Machine-learning estimates, not calculations

formula; functional; remark; ideal work of separation [J/m²]
Be (0001) on a W2B (101) substrate; ML-predicted r2SCAN+rVV10; this method has passed no lab check, and failed one on pairs that react; 4.57
cubic LaSe (100)/cubic KMgH3 (110); ML-predicted r2SCAN+rVV10; this method failed a lab check: work of separation; 0.79
tetragonal WO3 (001)/cubic Gd2Ti2O7 (100); ML-predicted r2SCAN+rVV10; -; 1.06
Zn (0001) on a TaSi2 (0001) substrate; ML-predicted r2SCAN+rVV10; this method has passed no lab check, and failed one on pairs that react; 2.19
K (110) on a Ti2N (101) substrate; ML-predicted r2SCAN+rVV10; this method has passed no lab check, and failed one on pairs that react; 0.78
hexagonal Cr2AlC (0001)/rhombohedral Al2O3 (0001); ML-predicted r2SCAN+rVV10; this method failed a lab check: work of separation; 2.34
tetragonal Pt2Si (112)/hexagonal Ru (0001); ML-predicted r2SCAN+rVV10; -; 3.86
orthorhombic PtSi (100)/tetragonal MnF2 (101); ML-predicted r2SCAN+rVV10; this method failed a lab check: work of separation; 0.94
C2/m SrBi2O4(100) on P4mm PbTiO3(100); ML-predicted r2SCAN+rVV10; -; 0.65
P42/mnm RuO2(100) on Pbcn Mo2C(101); ML-predicted r2SCAN+rVV10; -; 3.67
tetragonal MoO2 (101)/cubic AlP (110); ML-predicted r2SCAN+rVV10; this method failed a lab check: work of separation; 1.35
Ru (0001) on a B-ended MgB2 (0001) substrate; ML-predicted r2SCAN+rVV10; this method has passed no lab check, and failed one on pairs that react; 5.67
Cmcm NiB(010) on R-3m RbLaS2(10-14); ML-predicted r2SCAN+rVV10; this method failed a lab check: work of separation; 0.79
trigonal Ho2O2Se (01-11)/rhombohedral GeSb2Te4 (0001); ML-predicted r2SCAN+rVV10; -; 0.28
hexagonal TiB2 (10-12)/tetragonal TaMoN (001); ML-predicted r2SCAN+rVV10; -; 3.11
hexagonal BaAgSb (10-10)/cubic Cs2PtCl6 (110); ML-predicted r2SCAN+rVV10; -; 0.96
R-3m CaUO4(01-12) on Fm-3m LiH(100); ML-predicted r2SCAN+rVV10; -; 0.73
cubic NbRh3 (110)/cubic Ta (100); ML-predicted r2SCAN+rVV10; -; 5.4
hexagonal LaGa2 (10-11)/rhombohedral PdCoO2 (01-12); ML-predicted r2SCAN+rVV10; -; 2.13
Sr (001) on a HfN (110) substrate; ML-predicted r2SCAN+rVV10; this method has passed no lab check, and failed one on pairs that react; 2.22
Fm-3m Ir(100) on Pm-3m ZrIr3(100); ML-predicted r2SCAN+rVV10; -; 7
orthorhombic Ba2ZnAs2 (010)/cubic Li2AgSb (110); ML-predicted r2SCAN+rVV10; -; 0.65
Im-3m Cs(111) on P63/mmc Li3P(0001); ML-predicted r2SCAN+rVV10; this method failed a lab check: work of separation; 0.27
cubic SrHg (111)/hexagonal NbSi2 (0001); ML-predicted r2SCAN+rVV10; -; 1.78